Estimates from a network trained on simulations (not first-principles results)

[ML-r²SCAN with HSE06 band edges] HfPd₃ on a GaN(0001̄) substrate (remark: this method failed a lab check): electron barrier = 1.12 eV
[ML-r²SCAN with HSE06 band edges] HfAl₃ on an AlN(0001̄) substrate (remark: this method failed a lab check): electron barrier = 1.97 eV
[ML-r²SCAN with HSE06 band edges] PdZn on an AlN(0001̄) substrate (remark: this method failed a lab check): electron barrier = 3.49 eV
[ML-r²SCAN with HSE06 band edges] VNi3 on CdSe(000-1) (remark: this method failed a lab check): electron barrier = 0.22 eV
[ML-r²SCAN with HSE06 band edges] ZrOs on a ZnO(0001̄) substrate (remark: this method failed a lab check): electron barrier = 0.24 eV
[ML-r²SCAN with HSE06 band edges] TiSi on O-terminated diamond(001) (remark: this method failed a lab check): electron barrier = 3.14 eV
[ML-r²SCAN with HSE06 band edges] ScRh3 on InP(001) (remark: this method failed a lab check): electron barrier = 0.27 eV
[ML-r²SCAN with HSE06 band edges] ScH₂ on a Si(111) substrate, with Ag segregation (remark: this method failed a lab check): electron barrier = 0.31 eV
[ML-r²SCAN with HSE06 band edges] ZrGa on a Ge(111) substrate (remark: this method failed a lab check): electron barrier = 0.50 eV
[ML-r²SCAN with HSE06 band edges] Re2P on CdZnTe2(001) (remark: this method failed a lab check): electron barrier = 0.84 eV
[ML-r²SCAN with HSE06 band edges] Er₅Ga₃ on an AlN(0001̄) substrate (remark: this method failed a lab check; 4f levels left out): electron barrier = 2.00 eV
[ML-r²SCAN with HSE06 band edges] Nb₄N₅ on an InGaP₂(001) substrate (remark: this method failed a lab check): electron barrier = 0.92 eV
[ML-r²SCAN with HSE06 band edges] Ta₂AlC on an O-terminated diamond(111) substrate (remark: this method failed a lab check): electron barrier = 3.55 eV
[ML-r²SCAN with HSE06 band edges] LaRh₃ on an InGaAs₂(001) substrate (remark: this method failed a lab check): electron barrier = -0.25 eV
[ML-r²SCAN with HSE06 band edges] TiAl3 on c-BN(110) (remark: this method failed a lab check): electron barrier = 2.85 eV
[ML-r²SCAN with HSE06 band edges] ZrC on a GaN(0001̄) substrate (remark: this method failed a lab check): electron barrier = 0.34 eV